{"compound": "Ru13Ag3", "space_group": "Amm2, #38", "method": "ML-r²SCAN", "shear elastic modulus [GPa]": 113}